compound; symmetry; system; functional; remark; defect formation energy at mid-gap [eV]
orthorhombic Ca2BaO3; Immm; Ba-site La (LaBa), in the growth that favours it most; ML-r²SCAN with HSE06 band edges; further charges may be stable; -1.39
tetragonal ordered CdSn0.5Ge0.5P2; I-4; Cd-site Li (LiCd), in the growth that favours it most; ML-r²SCAN with HSE06 band edges; further charges may be stable; 0.43
orthorhombic FeGaO3; Pna21; O interstitial (O_i), in the growth that favours it most; ML-r²SCAN with HSE06 band edges; further charges may be stable; 3.11
orthorhombic Ga6Sr2O11; Pnnm; O-site Cl (ClO), in the growth that favours it most; ML-r²SCAN with HSE06 band edges; further charges may be stable; 0.76